# Values estimated by a neural network for possibly hypothetical materials (not simulated directly)

[ML-r2SCAN+rVV10] Pnma GeS(001) on Cmcm ZrSi2(001) (remark: this method failed a lab check): work of separation = 1.0 J/m²
[ML-r2SCAN+rVV10] hexagonal CrSb(0001) grown on cubic BaSnO3(100), coincidence cell 3 (remark: this method failed a lab check): work of separation = 2.5 J/m²
[ML-r2SCAN+rVV10] hexagonal Co(0001) grown on face-centered cubic Rh(100) (remark: this method failed a lab check): work of separation = 5.1 J/m²
[ML-r2SCAN+rVV10] Pm-3m ZrRh3(111) on I-42d AgInS2(101) (remark: this method failed a lab check): work of separation = 2.3 J/m²
[ML-r2SCAN+rVV10] cubic Cs2PtCl6(100) grown on cubic GaAs(110) (remark: this method failed a lab check): work of separation = 0.1 J/m²
[ML-r2SCAN+rVV10] t-HfO2(100) grown on tetragonal CuGaS2(101) (remark: this method failed a lab check): work of separation = 1.1 J/m²
[ML-r2SCAN+rVV10] tetragonal WB(112) grown on hexagonal Ru(0001), coincidence cell 4 (remark: this method failed a lab check): work of separation = 5.4 J/m²
[ML-r2SCAN+rVV10] cubic RuAl(110) grown on orthorhombic PrScO3(100) (remark: this method failed a lab check): work of separation = 1.8 J/m²